Estimated by a model fitted to DFT

Formula; Method; Remark; Result
BiTi8O7(010) (Cmmm)/AgScSe2(10-12) (P-3m1) stack; ML-estimated r²SCAN+rVV10; this method failed a lab check: work of separation; interface separation energy 1.1 J m⁻²
film of Mo(110) on TiSi(210); ML-estimated r²SCAN+rVV10; this method has passed no lab check, and failed one on pairs that react; work of interfacial separation per unit area 4.12 J m⁻²
film of Ta(110) on SrO(110); ML-estimated r²SCAN+rVV10; this method failed a lab check: a work of adhesion's change between two substrates; work of interfacial separation per unit area 2.26 J m⁻²
YbIn(111) (Pm-3m)/ScRh3(100) (Pm-3m) stack; ML-estimated r²SCAN+rVV10; -; interface separation energy 3.43 J m⁻²